Estimates, from a fitted model

Columns: ML-estimated highest phonon frequency [cm⁻¹]; ML-estimated hardness [HV]; ML-estimated Debye temperature [K]; ML-estimated linear thermal expansion coefficient [ppm/°C]; ML-estimated average volume per atom [Å³]
PbI₁.₂Cl₀.₈ = 170, 42.1, 111, 26.9, 34.1
Y₆GaW₃BrO₁₉ = 860, 755, 409, 8.3, 12.98
B₂MnNiTe₆ = 600, 252, 186, 13.5, 23.3
Te₃Bi₀.₀₆Sb₁.₉₄ = 160, 65, 164, 16.6, 32.0
Cs₉Cr₆ZnNiBr₃₁ = 270, 113, 132, 32.7, 32.4
Cr5CuSe8 = 300, 393, 269, 9.5, 20.0
Co₄Sb₂O₉ = 730, 803, 466, 9.9, 10.99
SrTiSi = 330, 438, 318, 12.4, 24.2